Machine-learning estimates, not calculations

The Cl-Zn pair ($\mathrm{Cl_{Si}}$–$\mathrm{Zn_{Si}}$) in Si (silicon) was studied in ML-HSE06, where its binding energy (($\mathrm{Cl_{Si}}$-$\mathrm{Zn_{Si}}$) (q = 0) formed from $\mathrm{Cl_{Si}}$ (q = +1) + $\mathrm{Zn_{Si}}$ (q = -1), energy released on pairing) equals 2.89 eV.
The Ge-Ge pair ($\mathrm{Ge_{In}}$–$\mathrm{Ge_{In}}$) in c-indium oxide was studied in ML-estimated HSE06, where its binding energy (($\mathrm{Ge_{In}}$-$\mathrm{Ge_{In}}$) (q = +2) formed from $\mathrm{Ge_{In}}$ (q = +1) + $\mathrm{Ge_{In}}$ (q = +1), energy released on pairing) equals -0.3 eV.
Within surrogate HSE06, Re on W's site next to Si on Se's site in 2H-WSe2 [P63/mmc] is found to have a binding energy (neutral defects, energy released on pairing) of 1.31 eV.
Within surrogate HSE06, I on O's site next to Ta on Hf's site in monoclinic HfO2 [P21/c] (remark: shallow levels aren't counted) is found to have a (+1/0) donor level above the valence band of 4.54 eV.
Within ML-HSE06, Sc on Ce's site next to interstitial O in ceria (CeO2) [Fm-3m] is found to have a binding energy (($\mathrm{Sc_{Ce}}$-$\mathrm{O_{i}}$) (q = -3) formed from $\mathrm{Sc_{Ce}}$ (q = -1) + $\mathrm{O_{i}}$ (q = -2), energy released on pairing) of 0.34 eV.
The vacancy-Li pair ($\mathrm{V_{O}}$–$\mathrm{Li_{i}}$) in low quartz (silica) was studied in ML-HSE06, where its binding energy (neutral defects, energy released on pairing) equals 1.42 eV.
Within estimated HSE06, the Cl-W pair ($\mathrm{Cl_{O}}$–$\mathrm{W_{Al}}$) in alpha-alumina [R$\bar{3}$c, #167] is found to have a binding energy (E$_{F}$ = E$_{v}$ + E$_{g}$/2, energy released on pairing) of -0.21 eV.
Migration of the $\mathrm{Ga_{Te}}$–$\mathrm{V_{Te}}$ pair in ZnTe (zinc telluride) (charge state +3) was studied in estimated r²SCAN, where its migration barrier equals 1.41 eV.
Within surrogate HSE06, Hf on Al's site next to P on Al's site in wurtzite AlN [P63mc] (remark: shallow levels aren't counted) is found to have a (-1/-2) double acceptor level above the valence band of 5.24 eV.
Cr on C's site next to N on C's site in 3C-SiC [F-43m] was studied in ML-estimated HSE06, where its binding energy (E$_{F}$ = E$_{v}$ + E$_{g}$/2, energy released on pairing) equals -0.16 eV.
Migration of the $\mathrm{C_{O}}$–$\mathrm{V_{O}}$ pair in tetragonal zirconia (charge state 0) was studied in surrogate HSE06, where its migration barrier equals 1.82 eV.
Within estimated HSE06, As on Ge's site next to interstitial Li in rutile GeO2 [P42/mnm] is found to have a binding energy (neutral defects, energy released on pairing) of 1.12 eV.
The Y-Zn pair ($\mathrm{Y_{In}}$–$\mathrm{Zn_{Ga}}$) in CuAu-type In$_{0.5}$Ga$_{0.5}$As (compositionally ordered alloy) was studied in ML-HSE06, where its binding energy (E$_{F}$ = E$_{v}$ + E$_{g}$/2, energy released on pairing) equals -0.02 eV.
The Ti-Zn pair ($\mathrm{Ti_{Ga}}$–$\mathrm{Zn_{Ga}}$) in GaN (gallium nitride) was studied in estimated HSE06, where its binding energy (n-type limit, E$_{F}$ = E$_{c}$, energy released on pairing) equals 0.28 eV.
Within surrogate HSE06, Ti on In's site next to a vacancy of P in zinc-blende InP [F-43m] is found to have a binding energy (E$_{F}$ = E$_{v}$ + E$_{g}$/2, energy released on pairing) of 0.03 eV.
Within surrogate HSE06, the Si-Na pair ($\mathrm{Si_{Ga}}$–$\mathrm{Na_{i}}$) in beta-gallium oxide is found to have a binding energy (E$_{F}$ = E$_{v}$ + E$_{g}$/2, energy released on pairing) of -0.39 eV.
Within ML-estimated HSE06, the Nb-S pair ($\mathrm{Nb_{Sn}}$–$\mathrm{S_{O}}$) in rutile tin dioxide is found to have a binding energy (($\mathrm{Nb_{Sn}}$-$\mathrm{S_{O}}$) (q = +3) formed from $\mathrm{Nb_{Sn}}$ (q = +1) + $\mathrm{S_{O}}$ (q = +2), energy released on pairing) of -0.47 eV.
The Ag-Sb pair ($\mathrm{Ag_{In}}$–$\mathrm{Sb_{In}}$) in InGaZnO$_{4}$ (IGZO) [P2/m, #10] (compositionally ordered alloy) was studied in ML-predicted HSE06 (remark: shallow levels aren't counted), where its (+2/+1) double donor level above the valence band equals 0.11 eV.
Within ML-predicted HSE06, the Ge-vacancy pair ($\mathrm{Ge_{Sr}}$–$\mathrm{V_{Ti}}$) in tetragonal strontium titanate [I4/mcm, #140] (remark: shallow levels aren't counted) is found to have a (-2/-4) transition level above the valence band of 2.56 eV.
Within estimated HSE06, the C-Ti pair ($\mathrm{C_{As}}$–$\mathrm{Ti_{Ga}}$) in GaAs (gallium arsenide) (remark: shallow levels aren't counted) is found to have a (0/-1) acceptor level above the valence band of 0.98 eV.
Within ML-estimated HSE06, the Cu-Nb pair ($\mathrm{Cu_{Al}}$–$\mathrm{Nb_{Al}}$) in rhombohedral lanthanum aluminate (remark: shallow levels aren't counted) is found to have a (+3/+2) triple donor level above the valence band of 0.08 eV.
Within ML-estimated r²SCAN, S migration by the interstitial mechanism in ZrSiO4 [I41/amd] (zircon-type, charge 0) is found to have a migration barrier of 0.48 eV.
Migration of the $\mathrm{Ti_{Ga}}$–$\mathrm{V_{Ga}}$ pair in GaSb (gallium antimonide) (charge state +2) was studied in ML-estimated r²SCAN, where its migration barrier equals 1.7 eV.
Within ML-predicted HSE06, Sn on Cu's site next to Ti on Cu's site in Cu2O [Pn-3m] is found to have a binding energy (neutral defects, energy released on pairing) of 0.74 eV.